Approximate values from a learned model for possibly hypothetical materials (not first-principles results).

We ran ML-r²SCAN on Zr4AuAs in P4/mcc and found that its plasma frequency is 3.00 eV.